| Formula | Symmetry | Case | Theory | Remark | Result |
|---|---|---|---|---|---|
| WSe2 | P63/mmc | interstitial P | an ML model of the study of a defect (r2SCAN+rVV10, against HSE06's band edges) | further charges may be stable | E_f(defect) at EF = (EV + EC)/2 for the most favorable chemical potentials 3.5 eV |
| Dy2Y3Ho4Ga6 | P42/mmc | - | ML-r²SCAN | 4f levels left out | estimated Eg 0.0 eV |
| Sr3Co4 | No. 71 | (0 1 0) surface plane | ML-GGA-PBEsol | - | work function Φ 2.6 eV |
| rubidium chloride (100) [Fm-3m] deposited on SrNb4O6(001) [P4/mmm] | - | - | ML-r2SCAN+rVV10 | this method failed a lab check | work per unit area to separate the interface into two free surfaces 0.6 J m-2 |